These calculated values have been blurred a little, so none is exact

{"compound": "gallium mononitride", "system": "complex formed by a substitutional Li impurity at the Ga site and a substitutional Sc impurity at the Ga site", "method": "approximate HSE06", "(+/0) defect level above the top of the valence band [eV]": -0.01}
{"compound": "cubic diamond (carbon)", "system": "P–vacancy pair", "method": "approximate HSE06", "pair binding energy (isolated defects minus complex) for Fermi level at the conduction band minimum [eV]": 9.2}
{"compound": "elemental silicon", "system": "complex formed by C at a substitutional site and N at a substitutional site", "method": "approximate HSE06", "pair binding energy (isolated defects minus complex) for neutral defects [eV]": 0.55}
{"compound": "aluminium nitride", "system": "complex formed by a substitutional O impurity at the N site and a N vacancy defect", "method": "approximate HSE06", "pair binding energy (isolated defects minus complex) for O_N^0 + Vac_N^- ⇌ (O_N–Vac_N)^- [eV]": 2.12}